Machine-learning estimates, not calculations

According to estimated r2SCAN+rVV10, Hf5Si3(10-11)/Co2MnSi(110) has an ideal work of separation of 3.5 J/m².
At the estimated r2SCAN+rVV10 level, cubic ZrO2(110)/BiO2(100) shows an ideal work of separation of 1.3 J/m².
According to estimated r2SCAN+rVV10, Pm-3m YAg(110) on Pbcn V2C(010) has an ideal work of separation of 3.4 J/m².
At the estimated r2SCAN+rVV10 level, Pm-3m Cu3Au(110) on Fd-3m LiGa(111) shows an ideal work of separation of 2.2 J/m².
According to estimated r2SCAN+rVV10, the layered boron nitride-structured BN(0001)/CoAl(110) interface (remark: this method failed its lab check) has an ideal work of separation of 0.2 J/m².
According to estimated r2SCAN+rVV10, PaIr3(100)/RuTe2(100) (remark: this method failed a lab check: work of separation) has an ideal work of separation of 2.5 J/m².
According to estimated r2SCAN+rVV10, Cr5B3(001)/Mo3Si(100) has an ideal work of separation of 5.4 J/m².
According to estimated r2SCAN+rVV10, TaSi2(0001)/CaS(100) (remark: this method failed a lab check: work of separation) has an ideal work of separation of 1.2 J/m².